Surrogate-model predictions

compound	functional	remark	work of separation [J/m²]
tetragonal Mo2B(001) on cubic HoTl(100)	ML-predicted r2SCAN+rVV10	-	4.12
monoclinic TaSe3(001) on SiC(110) (F-43m)	ML-predicted r2SCAN+rVV10	this method failed a lab check: work of separation	0.98
P4132 Mo3Al2C(100) on P-6m2 MoP(10-10)	ML-predicted r2SCAN+rVV10	-	3.49
TiAl3-type NbGa3(001) on tetragonal Cu2CdGeSe4(001)	ML-predicted r2SCAN+rVV10	this method failed a lab check: work of separation	1.26
zircon GdVO4(100) on trigonal BiPO4(10-10)	ML-predicted r2SCAN+rVV10	-	1.35
Pnna GeAsSe(001) on Pnnm OsP2(010)	ML-predicted r2SCAN+rVV10	-	0.44
orthorhombic V3B4(001) on trigonal Te(10-10)	ML-predicted r2SCAN+rVV10	this method failed a lab check: work of separation	3.02
tetragonal TaP(103) on hexagonal NiSb(10-10)	ML-predicted r2SCAN+rVV10	-	1.41
tetragonal CdZnTe2(100) [zincblende (110)] on cubic C(110)	ML-predicted r2SCAN+rVV10	-	1.58
cubic Pd13Te3(100) on cubic ZrN(100)	ML-predicted r2SCAN+rVV10	-	2.94
hexagonal GaN(11-20) on cubic C(111)	ML-predicted r2SCAN+rVV10	-	3.69
P4mm BaTiO3(110) on I-42d ZnSnP2(101)	ML-predicted r2SCAN+rVV10	-	0.85
half-Heusler DyNiSb(100) on cubic SnTe(100)	ML-predicted r2SCAN+rVV10	-	1.54
trigonal CaMg2Bi2(0001) on cubic CaO(100)	ML-predicted r2SCAN+rVV10	-	0.81
In(101)/TiSi2(010) (C49 structure) interface	ML-predicted r2SCAN+rVV10	this method has passed no lab check, and failed one on pairs that react	1.63
P-6m2 WC(11-20) on P63/mmc TiSe(10-10)	ML-predicted r2SCAN+rVV10	-	2.93
cubic Sc3InN(100) on cubic TiN(100)	ML-predicted r2SCAN+rVV10	-	1.55
Sb(0001)/N-terminated Ta2N(0001) (ε-Fe2N type) interface	ML-predicted r2SCAN+rVV10	this method has passed no lab check, and failed one on pairs that react	0.42
Pm-3m CoGa(111) on P6/mmm ThNi2(10-11)	ML-predicted r2SCAN+rVV10	-	3.82
anti-ThCr2Si2-type Gd2BiO2(001) on orthorhombic Ir2Si(100)	ML-predicted r2SCAN+rVV10	-	3.54
trigonal BaMg2Bi2(10-11) on tetragonal BaTe2(100)	ML-predicted r2SCAN+rVV10	-	0.51
orthorhombic MgB4(100) on orthorhombic Li2PdO2(001)	ML-predicted r2SCAN+rVV10	-	1.32
hexagonal Cr2AlC(0001) on trigonal SiO2(10-10)	ML-predicted r2SCAN+rVV10	this method failed a lab check: work of separation	3.28
cubic Na2S(110) on cubic ZnAl2O4(110)	ML-predicted r2SCAN+rVV10	-	0.95
body-centered cubic Li(100) on tetragonal HfH2(101)	ML-predicted r2SCAN+rVV10	-	1.28
tetragonal BaMoO4(112) on hexagonal Li3As(0001)	ML-predicted r2SCAN+rVV10	-	0.64
P63/mmc Zr3Al3C5(0001) on Fm-3m ScB12(111)	ML-predicted r2SCAN+rVV10	-	3.25
Pm-3m LuPd(111) on Pnma PbBr2(001)	ML-predicted r2SCAN+rVV10	this method failed a lab check: work of separation	1.08
face-centered cubic Pb(100) on orthorhombic SrGd2O4(001)	ML-predicted r2SCAN+rVV10	this method failed a lab check: work of separation	0.58
trigonal MgBe2N2(10-11) on rhombohedral InGaZnO4(11-20)	ML-predicted r2SCAN+rVV10	-	1.58
La(111)/YTaO4(−111) (M′-fergusonite type) interface	ML-predicted r2SCAN+rVV10	this method failed a lab check: a work of adhesion's change between two substrates	1.38
body-centered cubic Mo(100) on tetragonal V3B2(100)	ML-predicted r2SCAN+rVV10	-	6.19